Machine-learning estimates (not calculations).

Calculations on monoclinic GeW2O8(001) [P2/c] with ML-DFT (r2SCAN) yield an E_vac − E_VBM of 8.92 eV.
Calculations on orthorhombic BaY2F8(100) [I222] with ML-DFT (r2SCAN) yield an E_vac − E_VBM of 8.60 eV.
Calculations on the (0001) surface of PbGa12O19 [P63/mmc] with ML-DFT (r2SCAN) yield an E_vac − E_VBM of 6.20 eV.
With ML-r2SCAN+U, we obtain for monoclinic Ti2VO5(110) [C2/c] an E_vac − E_VBM of 4.60 eV.
Calculations on rhombohedral YSbS3(0001) [R-3m] with ML-r2SCAN+D4 yield an E_vac − E_VBM of 6.41 eV.
Calculations on the (001) surface of Cs4In2Te2O11 [I4] with ML-DFT (r2SCAN) yield an E_vac − E_VBM of 3.91 eV.
With ML-r2SCAN+U+rVV10, we obtain for the (1-10) surface plane of trigonal TlB2GeO3(AsO4) [P-3] an E_vac − E_VBM of 6.59 eV.
With ML-DFT (r2SCAN), we obtain for monoclinic LiZnBS3(010) [Cc] an E_vac − E_VBM of 6.22 eV.
With ML-r2SCAN+rVV10, we obtain for orthorhombic Ag2SiO3(100) [Cmc21] an E_vac − E_VBM of 5.89 eV.
Calculations on trigonal ordered Na0.5Li0.5TaO2(10-11) [P-3m1] with ML-DFT (r2SCAN) yield an E_vac − E_VBM of 2.89 eV.
With ML-DFT (r2SCAN), we obtain for orthorhombic SrLaAgSe3(011) [Cmcm] an E_vac − E_VBM of 5.30 eV.
Calculations on orthorhombic MgBe2O3(100) [Imm2] with ML-DFT (r2SCAN) yield an E_vac − E_VBM of 6.18 eV.
Calculations on monoclinic Bi2GeSe5(011) [C2/c] with ML-r2SCAN+rVV10 yield an E_vac − E_VBM of 5.56 eV.
Calculations on monoclinic K2Sb2O(AsO4)2(10-2) [P21/c] with ML-DFT (r2SCAN) yield an E_vac − E_VBM of 5.42 eV.
Calculations on monoclinic GaGe4C4N(100) [C2] with ML-DFT (r2SCAN) yield an E_vac − E_VBM of 5.20 eV.
Calculations on triclinic AgHoCl4(111) [P-1] with ML-r2SCAN+rVV10 (remark: 4f levels left out) yield an E_vac − E_VBM of 7.06 eV.
Calculations on tetragonal Ca4Zr3O10(001) [I4/mmm] with ML-r2SCAN+rVV10 yield an E_vac − E_VBM of 5.11 eV.
With ML-DFT (r2SCAN), we obtain for the (131) surface of Co5ZnO6 [C2/m] an E_vac − E_VBM of 3.99 eV.
With ML-DFT (r2SCAN), we obtain for the (02-21) surface of Y3Bi10Sb3Te12S12 [R3m] an E_vac − E_VBM of 5.16 eV.
Calculations on rhombohedral BaSnS2(10-14) [R-3m] with ML-DFT (r2SCAN) yield an E_vac − E_VBM of 3.88 eV.
Calculations on orthorhombic In2Ti3O7S2(100) [Pbcm] with ML-DFT (r2SCAN) yield an E_vac − E_VBM of 6.52 eV.
Calculations on triclinic LiCa2IBr4(001) [P-1] with ML-DFT (r2SCAN) yield an E_vac − E_VBM of 7.42 eV.
Calculations on the (010) surface of Fr4MgCdPo4 [I222] with ML-r2SCAN+rVV10 yield an E_vac − E_VBM of 3.53 eV.
With ML-DFT (r2SCAN), we obtain for the (0001) surface of NaCuNb2O4 [R-3m] an E_vac − E_VBM of 2.14 eV.
With ML-r2SCAN+rVV10, we obtain for monoclinic NaYF4(010) [P2/c] an E_vac − E_VBM of 8.57 eV.
With ML-DFT (r2SCAN), we obtain for hexagonal LiSr2BiSe(10-14) [P63/mmc] an E_vac − E_VBM of 3.41 eV.
Calculations on monoclinic CsIr(SO4)2(001) [C2/m] with ML-DFT (r2SCAN) yield an E_vac − E_VBM of 3.48 eV.
With ML-DFT (r2SCAN), we obtain for monoclinic Sr2Ru3O8(31-2) [C2/m] an E_vac − E_VBM of 4.19 eV.
Calculations on the (001) surface of NaMnS2 [Pnma] with ML-r2SCAN+rVV10 yield an E_vac − E_VBM of 5.15 eV.
Calculations on the (010) surface of SmY6LuO12 [P2] with ML-DFT (r2SCAN) (remark: 4f levels left out) yield an E_vac − E_VBM of 4.72 eV.
With ML-DFT (r2SCAN), we obtain for tetragonal CsAsO3(112) [P-421c] an E_vac − E_VBM of 6.40 eV.
With ML-r2SCAN+D4, we obtain for monoclinic Y2ZnGeO6(100) [C2/c] an E_vac − E_VBM of 6.43 eV.